Every entry in this file is a machine-learned estimate of what the listed functional would return, not a calculated or measured result. Some random noise has been added.

The table lists the ML-DFT (r2SCAN) relaxed work of separation (cost per unit area of detaching the film, with the impurity on the more favourable face) for the Pd(111)/MoC(10-10) (tungsten carbide structure) boundary decorated with Al at a dose of 1.2e15 cm^-2 (remark: not checked against measurements) as 3.99 J m⁻².
As for Cu(001) bonded to Ti-ended TiB<sub>2</sub>(0001) (aluminium diboride structure) with 1/2 ML of N in between (remark: this method has passed no lab check, and failed one on pairs that react), the film-substrate work of separation (including relaxation, with the impurity remaining on the surface where it is more stable) with ML-r2SCAN+rVV10 comes out at 2.6 J m⁻².
Property: best-site segregation energy (interface minus semiconductor interior); system: an interstitial B atom at the SiGe(110) face beneath a layer of CoSi (FeSi type) (remark: an idealized interface); ML-DFT (r2SCAN) value: -3.2 eV.
Q: What is the ML-hybrid DFT (HSE06) pairing energy (neutral pair from neutral constituents, positive if bound) for B in an interstitial position next to Ni in an interstitial position in alpha-Al2O3 (R-3c)? A: about 1.78 eV.
With exchange and correlation described by ML-hybrid DFT (HSE06), the interstitial trapping energy for an interstitial Al atom attached to a dopant-vacancy complex of composition S2V in diamond cubic Si (Fd-3m) (remark: all defects neutral) is about 3.7 eV.
